Machine-learning estimates, not calculations

Q: What does ML-r²SCAN+rVV10 give for a film of tetragonal lanthanum oxybromide (001) on cubic strontium oxide (100)?
A: The work of separation is 0.28 J/m².

Q: What does ML-r²SCAN+rVV10 give for a film of hexagonal pentatitanium trisilicide (0001) on rhombohedral Ge4As2Te7(0001) (remark: this method failed a lab check: work of separation)?
A: The work of separation is 2.42 J/m².

Q: What does ML-r²SCAN+rVV10 give for In(101) on Ni2Si(101) (Co2Si structure) (remark: this method has passed no lab check, and failed one on pairs that react)?
A: The work of separation is 2.06 J/m².

Task: estimate the ML-r²SCAN+rVV10 result for a film of tungsten(110) [Im-3m] on tetragonal dizirconium silicide (101).
Answer: work of separation 4.56 J/m²

Task: estimate the ML-r²SCAN+rVV10 result for a film of hexagonal strontium(10-11) on orthorhombic Cu3Al(001).
Answer: work of separation 2.01 J/m²

Task: estimate the ML-r²SCAN+rVV10 result for Cmcm ScGe(001) on P6/mmm LaZn5(11-21).
Answer: work of separation 1.97 J/m²

Task: estimate the ML-r²SCAN+rVV10 result for a film of orthorhombic molybdenum digermanide (001) on monoclinic Cu6Sn5(100).
Answer: work of separation 2.34 J/m²

Task: estimate the ML-r²SCAN+rVV10 result for a film of hexagonal rhodium monotelluride (10-10) on tetragonal AlGaAs2(112) [zincblende (110)] (remark: this method failed a lab check: work of separation).
Answer: work of separation 1.1 J/m²

Q: What does ML-r²SCAN+rVV10 give for a film of rhombohedral indium fluoride (01-12) on monoclinic Lu2WO6(100)?
A: The work of separation is 1.74 J/m².

Q: What does ML-r²SCAN+rVV10 give for a film of orthorhombic V3B4(001) on hexagonal AuSn(0001)?
A: The work of separation is 3.35 J/m².

Task: estimate the ML-r²SCAN+rVV10 result for Pnnm FeSe2(001) on Immm Li2PdO2(001).
Answer: work of separation 0.47 J/m²

Q: What does ML-r²SCAN+rVV10 give for P63/m Si3N4(0001) on R-3m Ba2NF(0001)?
A: The work of separation is 2 J/m².

Task: estimate the ML-r²SCAN+rVV10 result for a film of cubic lanthanum monoselenide (100) on hexagonal aluminum diboride (0001).
Answer: work of separation 2.39 J/m²

Task: estimate the ML-r²SCAN+rVV10 result for a film of cubic trinickel silicide (110) on trigonal silica(01-11) (remark: this method failed a lab check: work of separation).
Answer: work of separation 2.19 J/m²

Q: What does ML-r²SCAN+rVV10 give for a film of tetragonal dimolybdenum boride (001) on cubic Ir3Ge7(100)?
A: The work of separation is 3.6 J/m².

Q: What does ML-r²SCAN+rVV10 give for Pm-3m Sc3InN(110) on Imma Zn2SnO4(100) [spinel (110)] (remark: this method failed a lab check: work of separation)?
A: The work of separation is 3.66 J/m².

Q: What does ML-r²SCAN+rVV10 give for a film of rhombohedral RbTmS2(0001) on orthorhombic Ca3SiO(110)?
A: The work of separation is 0.4 J/m².

Q: What does ML-r²SCAN+rVV10 give for a platinum(111) coating on Ta-ended Ta2AlC(0001) (remark: this method has passed no lab check, and failed one on pairs that react)?
A: The work of separation is 6.01 J/m².

Q: What does ML-r²SCAN+rVV10 give for a film of orthorhombic hafnium monosilicide (210) on cubic RbHgF3(100) (remark: this method failed a lab check: work of separation)?
A: The work of separation is 2.9 J/m².

Q: What does ML-r²SCAN+rVV10 give for a film of hexagonal titanium diboride (10-11) on cubic cadmium sulfide (110) (remark: this method failed a lab check: work of separation)?
A: The work of separation is 1.56 J/m².

Task: estimate the ML-r²SCAN+rVV10 result for a film of tetragonal diplatinum silicide (112) on cubic terbium monotelluride (100).
Answer: work of separation 1.87 J/m²

Task: estimate the ML-r²SCAN+rVV10 result for a titanium aluminide (101) coating on rhenium diboride (10−10) (remark: this method has passed no lab check, and failed one on pairs that react).
Answer: work of separation 5.27 J/m²

Task: estimate the ML-r²SCAN+rVV10 result for Pm-3m CuAu3(110) on P6/mmm YGa2(10-11).
Answer: work of separation 2.7 J/m²

Q: What does ML-r²SCAN+rVV10 give for a film of hexagonal Mo2GaC(10-10) on cubic TiTc(110)?
A: The work of separation is 3.9 J/m².

Q: What does ML-r²SCAN+rVV10 give for a film of tetragonal tantalum arsenide (103) on tetragonal Ca4Bi2O(001) (remark: this method failed a lab check: work of separation)?
A: The work of separation is 0.77 J/m².

Task: estimate the ML-r²SCAN+rVV10 result for P-31m Ta2N(10-10) on P63/m Nb3Te4(10-10).
Answer: work of separation 2.83 J/m²

Task: estimate the ML-r²SCAN+rVV10 result for P4/mbm Mo3B2(201) on P63/m Ti3Se4(10-10).
Answer: work of separation 2.14 J/m²

Task: estimate the ML-r²SCAN+rVV10 result for a film of monoclinic Ta2Te3(20-1) on cubic potassium(100).
Answer: work of separation 0.84 J/m²

Task: estimate the ML-r²SCAN+rVV10 result for P63/mmc Ru(10-10) on Pnnm Pd2B(101).
Answer: work of separation 4.22 J/m²

Q: What does ML-r²SCAN+rVV10 give for a zirconium(0001) coating on rutile-type titanium dioxide (100) (remark: this method failed a lab check: a work of adhesion's change between two substrates)?
A: The work of separation is 2.78 J/m².

Task: estimate the ML-r²SCAN+rVV10 result for a film of tetragonal Ca4As2O(101) on cubic zinc telluride (100).
Answer: work of separation 0.97 J/m²

Task: estimate the ML-r²SCAN+rVV10 result for a film of hexagonal holmium(0001) on orthorhombic scandium monogermanide (001).
Answer: work of separation 2.45 J/m²